Predictions of a model fitted to DFT (not first-principles results):

V2Al3Sn2 (0 1 0) (space group C2/m) | ML-r²SCAN | work function φ 4.33 eV
Se2H12O4S (space group P21/c) | ML-r2SCAN+rVV10 | estimated energy band gap 4.03 eV
K2HoF5 (space group Pnma), at 300 K | ML-r²SCAN | lattice thermal conductivity κl in the absence of isotopic disorder 1.38 W/(m·K)
crystalline W3Al on amorphous Al2O3 | ML-r²SCAN (remark: a learned potential made the glass) | unrelaxed Wad 2.42 J/m2
RhAuSe (space group Pca21) | ML-r²SCAN | elastic shear modulus 38.5 GPa
LiGaSb6Se2S9 (space group C2/m), Se on the Ga site (Se_Ga) | ML-HSE (remark: further charges may be stable) | charge-state transition level (0/-1) referenced to the VBM 0.66 eV
C12H16AuCuN4O5 (space group P-1) | ML-r2SCAN+rVV10 | ΔEf -0.26 eV per atom
Tl2SnSe5 (space group P42/n), at 300 K | ML-r2SCAN+rVV10 | lattice thermal conductivity κl in the absence of isotopic disorder 0.33 W/(m·K)
Pt2Se (0 1 0) (space group Pnma) | ML-r²SCAN | work function φ 5.25 eV
amorphous Ge2Se71S27 | ML-r2SCAN+rVV10 (remark: a learned potential made the glass) | energy of formation 0.09 eV per atom
Ti4MnIn3 (space group P4/mmm) | ML-r²SCAN | elastic shear modulus 53 GPa
V2Ta5N8 (space group P2/m), (201) surface | ML-r²SCAN | N adsorption energy (r2SCAN) -0.72 eV
Sr7Cu16SnO24 (space group Pmm2) | ML-HSE | optical permittivity ε_opt 4.69
Nb2Rh3(RhH)2 (space group C2/m) | ML-r2SCAN+U+rVV10 | compression modulus 256 GPa
Sn(OH)Tc (space group Cmc21) | ML-HSE06+D3 | estimated energy band gap 0.50 eV
a-Si-B-Ti-Sr-O (cation ratio Si:B:Ti:Sr = 56:19:15:10) | ML-r2SCAN+rVV10 (remark: a learned potential made the glass) | gravimetric density 2.63 g/cc